Task: estimate the ML-r2SCAN result for Ca2Yb3ScIn2Sn4 (P3m1).
Answer: Young's modulus 80 GPa

Q: What does ML-r2SCAN give for Ca5Zn2GaNi7Ag6 (P6/mmm)?
A: The Young's modulus is 81 GPa.

Q: What does ML-r2SCAN give for Ti4NbRh5 intermetallic (P4/mmm)?
A: The Young's modulus is 183 GPa.

Q: What does ML-r2SCAN give for Ce2Sm3VFeBi (P-3m1)?
A: The Young's modulus is 70 GPa.

Task: estimate the ML-r2SCAN result for the tungsten rhenium germanide WRe2Ge2 (P63/mmc).
Answer: Young's modulus 261 GPa

Task: estimate the ML-r²SCAN+rVV10 result for the lanthanum indium sulfide La6InS5 (C2/m).
Answer: Young's modulus 101 GPa

Task: estimate the ML-r²SCAN+rVV10 result for Sb2OF8 (C2/c).
Answer: Young's modulus 39.2 GPa

Q: What does ML-r2SCAN give for La6Cu3Ni12Sn14Pd (Imm2)?
A: The Young's modulus is 113 GPa.

Q: What does ML-r2SCAN give for the scandium indium sulfide Sc2InS2 (Pmmm)?
A: The Young's modulus is 87 GPa.

Task: estimate the ML-r2SCAN result for Cs2BiAg intermetallic (P21/c).
Answer: Young's modulus 13.4 GPa

Q: What does ML-r²SCAN+rVV10 give for the rubidium zinc fluoride RbZnF (P21/m)?
A: The Young's modulus is 23.0 GPa.

Q: What does ML-r2SCAN give for the vanadium iridium fluoride V6IrF (Pm-3)?
A: The Young's modulus is 282 GPa.

Task: estimate the ML-r2SCAN result for Ca2As2PtO (P2/c).
Answer: Young's modulus 74 GPa

Q: What does ML-PBEsol give for the barium technetium oxide Ba3Tc2O7 (I4/mmm)?
A: The Young's modulus is 179 GPa.

Q: What does ML-r2SCAN give for Sc3Te2Se (C2/m)?
A: The Young's modulus is 93 GPa.

Q: What does ML-r2SCAN give for the scandium zinc nitride Sc3Zn3N (Fd-3m)?
A: The Young's modulus is 201 GPa.